Learned estimates of DFT results for possibly hypothetical materials (not calculations)

NbPd5Ag2 in I4/mmm
functional: ML-r2SCAN meta-GGA
shear modulus: 62 GPa

VSb2 on top of Ge(111)
functional: ML-r2SCAN with HSE06 band edges
remark: this method failed a lab check
barrier height Φ_Bn: 0.7 eV